Rough figures, taken from calculations and perturbed at random.

Entry for the SrHf0.5Ti0.5O3/AgNb0.75Sb0.25O3 heterojunction, (001) orientation, at the in-plane lattice constant of AgNb0.75Sb0.25O3: approximate dielectric-dependent hybrid with spin–orbit coupling ΔEv (SrHf0.5Ti0.5O3 relative to AgNb0.75Sb0.25O3) = -0.69 eV.
Using approximate dielectric-dependent hybrid with spin–orbit coupling, we find that the ΔEv (YLuO3 relative to K0.5Na0.5NbO3) for the YLuO3/K0.5Na0.5NbO3 heterojunction, (001) orientation, at the in-plane lattice constant of GdScO3 is 0.48 eV.
For the InAsSb (18.75% Sb)/GaAsSb (81.25% Sb) heterojunction, (001) orientation, at the in-plane lattice constant of GaSb, the ΔEv (InAs0.8125Sb0.1875 relative to GaAs0.1875Sb0.8125) at the approximate HSE06 with spin–orbit coupling level of theory is -0.58 eV.
The predicted ΔEv (In0.25Al0.3125Ga0.4375N relative to Al0.5Ga0.5N) for the In0.25Al0.3125Ga0.4375N/AlGaN (50% Al) heterojunction, (0001) orientation, at the in-plane lattice constant of GaN (remark: this method failed a lab check: barrier for holes), using approximate HSE06 with spin–orbit coupling, is 0.08 eV.
Evaluating the ΔEv (GaAs0.875P0.125 relative to AlP0.75Sb0.25) for the GaAsP (12.5% P)/AlPSb (25% Sb) heterojunction, (001) orientation, at the in-plane lattice constant of GaAs with approximate HSE06 with spin–orbit coupling gives about 0.2 eV.
